However they are worded, all statements below give machine-learned estimates of the named method's results, not calculations or measurements. Some random noise has been added.

Our estimated HSE06 estimate of the binding energy E_b (neutral pair from neutral constituents, positive means attraction) for Zn incorporated on the W sublattice adjacent to Co in an interstitial position in 2H-Se₂W (P6₃/mmc) is 1.7 eV.
When the complex formed by Cr in an interstitial position and Y on the Cd site (Cr(i)–Y(Cd)) in CdTe (cadmium telluride) is treated with estimated HSE06, the binding energy E_b (neutral pair from neutral constituents, energy cost of separating the pair) is 0.9 eV.
The estimated HSE06 number for the binding energy of the complex (neutral defects, isolated defects minus complex) of the In_B–Si_N center in h-BN is 3.00 eV.
The value we adopt for the estimated HSE06 binding energy of the complex for neutral pair from neutral constituents (> 0 is attractive) of a C_S-Hf_Zn pair in zinc-blende ZnS (F-43m) is about 4.42 eV.
For the E_bind (positive means attraction) for neutral pair from neutral constituents of a nearest-neighbor Ta_Ga–Pt_i pair in zinc-blende gallium antimonide (F-43m, No. 216), estimated HSE06 yields 1.7 eV.
In the case of the As_N–H_i center in c-BN, the binding energy (positive if they attract) (between neutral defects) from estimated HSE06 is 0.2 eV.
Next is C in an interstitial position paired with Ru in an interstitial position in ZnO, where estimated HSE06 puts the association energy (neutral pair from neutral constituents, positive means attraction) at 3.7 eV.
The estimated HSE06 neutral-pair binding energy for the Al_Mo substitutional defect and substitutional Ba on the Mo site side by side in 1L MoSe₂ is 1.3 eV.
According to estimated HSE06, the binding energy of the complex (positive = bound) for neutral defects for a substitutional bromine impurity at the arsenic site adjacent to fluorine in an interstitial position in AlAs equals 2.5 eV.
Going by estimated HSE06, the pair binding energy for neutral defects (energy released on pairing) for a nearest-neighbor Br_S–V_S pair in tungstenite (tungsten disulphide) (P6_3/mmc) should be 0.70 eV.
[estimated HSE06] The pair binding energy (neutral defects, energy released on pairing) for cobalt at an interstitial site neighboring carbon incorporated on the sulfur sublattice in 2H-WS<sub>2</sub> (P6<sub>3</sub>/mmc) is 2.23 eV.
What does estimated HSE06 give for the pair binding energy (positive = bound) for neutral defects of the fluorine–hydrogen complex (F(O)–H(O)) in α-SnO (P4/nmm)? about -0.1 eV.
The entry for titanium replacing tungsten complexed with carbon replacing selenium in 2H-tungsten diselenide (P6_3/mmc) records the estimated HSE06 binding energy Eb (positive if bound) for neutral defects as 0.2 eV.
For a system consisting of Cu on Ge's site next to interstitial Co in rutile GeO2 (P42/mnm), the estimated HSE06 association energy (isolated defects minus complex) for neutral defects is about 4.66 eV.
Estimated HSE06 predicts the association energy (neutral pair from neutral constituents, > 0 is attractive) for the vacancy-W pair (V_{Cu}–W_{Cu}) in cuprite red copper oxide to be 2.42 eV.
In this work, the E_b (positive if bound) for neutral defects for a vacancy of Ge next to Mg on Ge's site in alpha-quartz GeO2 (P3121) at the estimated HSE06 level is 3.0 eV.
For an Au(i)-Cl(O) pair in sinoite (Si2N2O), the pair binding energy (> 0 is attractive) for neutral defects expected from estimated HSE06 is 2.0 eV.
